* I4/mmm OsAl2(001) on C2/c LiTa3O8(110): ML-r2SCAN+rVV10 with HSE06 band edges valence-band edge of the film above that of the substrate 3.85 eV
* tetragonal InGaAs2(100) [zincblende (110)] covered by orthorhombic Au2O3(010): ML-r2SCAN+rVV10 with HSE06 band edges valence-band edge of the film above that of the substrate -1.05 eV
* scheelite-type CaZnF4(101) covered by cubic Cs2TeCl6(111), coincidence cell 2: ML-r2SCAN+rVV10 with HSE06 band edges valence-band edge of the film above that of the substrate 2.45 eV
* P4/nmm BiOF(001) on I-4 InPS4(100): ML-r2SCAN+rVV10 with HSE06 band edges valence-band edge of the film above that of the substrate -0.49 eV
* rhombohedral YOF(0001) covered by rhombohedral KYS2(10-14): ML-r2SCAN+rVV10 with HSE06 band edges valence-band edge of the film above that of the substrate 2.25 eV
* tetragonal CuBSe2(101) covered by tetragonal ZrO2(001): ML-r2SCAN+rVV10 with HSE06 band edges valence-band edge of the film above that of the substrate -3.79 eV
* I4/m CsAgO(110) on Fm-3m FeP(100), fit 2: ML-r2SCAN+rVV10 with HSE06 band edges valence-band edge of the film above that of the substrate -0.46 eV
* hexagonal CdSe(10-10) covered by tetragonal Ba2PbO4(001): ML-r2SCAN+rVV10 with HSE06 band edges valence-band edge of the film above that of the substrate -1.22 eV